# Estimates from a network trained on simulations for real and hypothetical materials

Calculations on the (331) surface of SmPtIn (F-43m) with ML-r²SCAN yield a surface energy per unit area of 1.1 J m⁻².

With ML-r²SCAN+rVV10 with HSE06 band edges, we obtain for AgMg(110) deposited on zirconia(001) (tetragonal zirconia type) a Schottky barrier to the conduction band of 0.8 eV.

Calculations on Cu on Mg's site in MgCdTe2 (Pmc21) (in the growth that favours it most) with ML-r²SCAN+rVV10 with HSE06 band edges (remark: further charges may be stable) yield a defect formation energy at mid-gap of 0.3 eV.

Calculations on CuPd(110) on BN(110) (zinc blende structure) with ML-r²SCAN+rVV10 with HSE06 band edges yield a Schottky barrier to the conduction band of 3.0 eV.

With ML-r²SCAN, we obtain for Sr dissolved in Co (hcp) at 700 K a GB segregation free energy of -1.9 eV.

With ML-r²SCAN+rVV10 with HSE06 band edges, we obtain for titanium nitride (001) deposited on orthorhombic perovskite-type lanthanum indate (100) a Schottky barrier to the conduction band of 0.8 eV.

With ML-r²SCAN+rVV10, we obtain for hexagonal magnesium(0001) on top of monoclinic copper germanium selenide (010) (remark: this method failed a lab check) an ideal work of separation of 1.2 J m⁻².

With ML-r²SCAN, we obtain for InAgTe3 (P21/c) an estimated bandgap of 0.5 eV.

With ML-r²SCAN, we obtain for the (11-2) ZnFe<sub>3</sub>B<sub>2</sub> surface (C2/m, #12) an O adsorption energy (r2SCAN) of -1.0 eV.

With ML-r²SCAN+rVV10, we obtain for amorphous Y43Si41Zr16 oxide (remark: a learned potential made the glass) a density ρ of 4.2 g/cm^3.

Calculations on monoclinic aluminum niobate (001) grown on Sr<sub>4</sub>Sb<sub>2</sub>O(001) [I4/mmm] with ML-r²SCAN+rVV10 with HSE06 band edges yield a ΔE<sub>v</sub> (AlNbO<sub>4</sub> relative to Sr<sub>4</sub>Sb<sub>2</sub>O) of -4.6 eV.

With ML-r²SCAN, we obtain for Sn<sub>3</sub>Ga<sub>3</sub>Mg<sub>6</sub>Ba<sub>7</sub>F<sub>22</sub> (R3, #146) an incompressibility of 55 GPa.

With ML-r²SCAN+rVV10, we obtain for melt-quenched amorphous SiC<sub>0.184</sub>N<sub>0.857</sub> (ρ = 2.894 g/cm³) (remark: a learned potential made the glass) a ΔE<sub>f</sub> of -0.7 eV atom⁻¹.

Calculations on amorphous tungsten-molybdenum-iron (52 at.% W, 26 at.% Mo and 22 at.% Fe) with ML-r²SCAN (remark: a learned potential made the glass) yield a ΔE<sub>f</sub> of 0.4 eV atom⁻¹.

With ML-DD-RSH-CAM, we obtain for O on H's site in SmOH (R3c) (remark: further charges may be stable; 4f levels left out) a (+/0) donor level above the valence band of 2.4 eV.

With ML-r²SCAN+rVV10 with HSE06 band edges, we obtain for titanium aluminide (101) deposited on wolframite-type magnesium tungstate (010) a Schottky barrier to the conduction band of 0.4 eV.